β-AlGaO3/β-Al0.25In0.5Ga1.25O3 on β-Al0.25Ga1.75O3(010) / an ML model of a dielectric-dependent hybrid with spin–orbit coupling (remark: this method failed a lab check) / valence band discontinuity ΔEv (positive if higher in β-AlGaO3): -0.18 eV
KAlF4 (001) (P4/mbm)/IrSb3 (110) (Im-3) heterojunction / ML-r²SCAN+rVV10 with HSE06 band edges / valence band discontinuity ΔEv (positive if higher in KAlF4): -4.78 eV